According to ML-r2SCAN, Sr3CrO5 [No. 130] (evaluated at temperature T = 300 K) has a kL (no isotope scattering) of 1.37 W m-1 K-1. According to an ML model of a dielectric-dependent hybrid+SOC, the LaGaO3–Sr0.5Pb0.5Ge0.75Zr0.25O3 heterointerface, strained to GdScO3 (001) (remark: this method failed a lab check) has a conduction band offset of Sr0.5Pb0.5Ge0.75Zr0.25O3 with respect to LaGaO3 of -1.23 eV. According to ML-r2SCAN+rVV10 with HSE06 band edges, VS4 (11-1)/CuNbO3 (021) has a valence band offset of VS4 with respect to CuNbO3 of 0.62 eV. At the ML-r2SCAN+D3 level, glassy Si–Te (24 at.% Si and 76 at.% Te) (remark: a learned potential made the glass) shows a ΔE_form of 0.04 eV atom⁻¹. At the ML-r2SCAN+rVV10 with HSE06 band edges level, t-ZrO2 (101)/Hf2N2S (0001) shows a valence band offset of ZrO2 with respect to Hf2N2S of -2.32 eV. According to ML-r2SCAN+rVV10, CuAl (001)/Si (110) (remark: this method failed a lab check) has a work of separation of 2.47 J/m². According to ML-r2SCAN, TlCuO [No. 70] (remark: without LO-TO splitting) has a maximum zone-center phonon frequency (no LO-TO splitting) of 580 1/cm. According to ML-HSE06+SOC, the Al0.625Ga0.375As0.875Sb0.125–AlAsP (P content 31.25%) heterointerface, strained to GaAs (110) (remark: this method failed a lab check) has a conduction band offset of AlAs0.6875P0.3125 with respect to Al0.625Ga0.375As0.875Sb0.125 of -0.21 eV. According to ML-r2SCAN, a (100)-oriented surface of C2H5FeN2O2S [No. 14] has a r²SCAN adsorption energy of NH2 of 0.88 eV. According to ML-PBEsol, LiCuIn2Te4 [No. 8] has an estimated band-gap energy of 0.14 eV. At the ML-r2SCAN+rVV10 level, Ag2CuAsS4 [No. 121] shows an estimated band-gap energy of 0.29 eV. According to ML-r2SCAN+rVV10 with HSE06 band edges, MgAl2O4 (110)/Ge (110), lattice match 2 has a valence band offset of MgAl2O4 with respect to Ge of -4.48 eV. According to ML-r2SCAN+D3, glassy Si–S (28 at.% Si and 72 at.% S) (remark: a learned potential made the glass) has a ΔE_form of -0.56 eV atom⁻¹. According to ML-r2SCAN, the (010) surface of CrTi2O7 [Amm2] (from the bulk band edges) has an E_vac − E_VBM of 7.91 eV. At the ML-r2SCAN level, the (2-10) surface of Sr3PbCl8 [P-1] shows a surface energy σ of 0.24 J/m². At the ML-r2SCAN+rVV10 level, Si8H2Cu2N12O [C2/c] shows a bulk modulus B0 of 135 GPa.